| compound | space group | functional | result |
|---|---|---|---|
| tetragonal CaY2AlO5Cl | P4/nmm | ML-r2SCAN+rVV10 | energy separation between the two highest valence bands 0.002 eV |
| tetragonal Ag4RhSn | P4/mmm | ML-r²SCAN | imaginary part of the dielectric constant due to interband transitions at 0.75 eV 43.1 |
| orthorhombic BaMg2Na | Cmcm | ML-r²SCAN | DOS(EF) 0.670 per eV per atom |
| Co3TiO5 | Pc | ML-r2SCAN+U+rVV10 | E(lowest non-FM order) − E(FM) -43 meV per magnetic atom |
| tetragonal Sc2CoMo4Si2 | I4/mmm | ML-r²SCAN | total magnetic moment per atom 0.001 μ_B/atom |
| monoclinic Rb2Sc2SnS6 | C2/m | ML-r2SCAN+rVV10 | energy of the next conduction band above the lowest one 1.34 eV |
| NaInO2 | I-42d | ML-r²SCAN | estimated minimum direct band gap 1.99 eV |
| tetragonal PtCu2Zn5 | I4/mmm | ML-r²SCAN | volume dependence of the magnetic moment, ∂ln m/∂ln V 1.39 |
| hexagonal Mn23B3C3 | P-6m2 | ML-r²SCAN | average elastic wave velocity vm 4.04 km s⁻¹ |
| tetragonal La4PdAg | P4/mcc | ML-r²SCAN | largest intraband plasma frequency 2.66 eV |
| trigonal Sr2SnSO4 | P31m | ML-r²SCAN | electronic polarizability 15.8 Å³ per formula unit |
| tetragonal ZrF4 | I4_1/a | ML-r²SCAN | energy of the next conduction band above the lowest one 0.06 eV |